Estimated by a model fitted to DFT

P6/mmm ScB2(0001) on Pnma TiSi(001) was studied in surrogate r²SCAN+rVV10, where its interface separation energy equals 3.79 J/m2.

orthorhombic BiGaO3(001) on a tetragonal HfO2(100) substrate was studied in surrogate r²SCAN+rVV10, where its interface separation energy equals 1.68 J/m2.

tetragonal Zr3Te(100) on a hexagonal Hf(10-11) substrate was studied in surrogate r²SCAN+rVV10, where its interface separation energy equals 2.95 J/m2.

Within surrogate r²SCAN+rVV10, Im-3m Ta(100) on P-421m BaSe3(001) (remark: this method failed a lab check: work of separation) is found to have an interface separation energy of 3.35 J/m2.

Within surrogate r²SCAN+rVV10, hexagonal CuI(11-20) on an orthorhombic Sr2SnS4(100) substrate is found to have an interface separation energy of 0.31 J/m2.

I41md TaAs(001) on Pnma PdSi(111) was studied in surrogate r²SCAN+rVV10, where its interface separation energy equals 4.22 J/m2.

Within surrogate r²SCAN+rVV10, tetragonal TaP(101) on a hexagonal Ti2GaN(10-10) substrate is found to have an interface separation energy of 2 J/m2.

Within surrogate r²SCAN+rVV10, cubic ThN(100) on a hexagonal Co(10-10) substrate is found to have an interface separation energy of 3.01 J/m2.

Within surrogate r²SCAN+rVV10, rhombohedral Ti8C5(01-12) on a monoclinic Ga2O3(100) substrate (remark: this method failed a lab check: work of separation) is found to have an interface separation energy of 2.47 J/m2.

P6/mmm YB2(11-20) on Im-3m Li(110) was studied in surrogate r²SCAN+rVV10, where its interface separation energy equals 1.68 J/m2.

Within surrogate r²SCAN+rVV10, tetragonal Y2Ge2O7(001) on a cubic TmN(100) substrate is found to have an interface separation energy of 1.23 J/m2.

Within surrogate r²SCAN+rVV10, Pm-3m Sc3InN(111) on Pm-3m ZrRh3(111) is found to have an interface separation energy of 4.16 J/m2.